Q: What does ML-HSE06 hybrid DFT give for Zn2Fe(AsO4)2 (space group P-1)?
A: The electronic polarisability is 16.7 Å³ per formula unit.

Q: What does ML-r²SCAN and HSE06 give for CdCr2Se4 (space group Fd-3m)?
A: The electronic polarisability is 27.3 Å³ per formula unit.

Q: What does ML-r2SCAN meta-GGA give for Sr3GaN3 (space group P63/m)?
A: The electronic polarisability is 19.7 Å³ per formula unit.

Q: What does ML-HSE06 hybrid DFT give for hexagonal Mo2Fr3O6F3 (space group P63/mmc)?
A: The electronic polarisability is 24.4 Å³ per formula unit.